Machine-learning estimates, not calculations

Immm RbO(001) covered by I4̄2d CdSnP₂(110) by ML-r2SCAN+rVV10 => work of interfacial separation 0.39 J/m2
P3₁21 IrGe₄(0001) covered by R3̄m MoB₂(101̄4) by ML-r2SCAN+rVV10 => work of interfacial separation 2.73 J/m2
Fm-3m Ir(100) on Pm-3m ScPt3(111) by ML-r2SCAN+rVV10 => work of interfacial separation 4.64 J/m2
Fm-3m ThN(100) on I-42m Cu2CdGeTe4(110) by ML-r2SCAN+rVV10 (remark: this method failed a lab check: work of separation) => work of interfacial separation 1.87 J/m2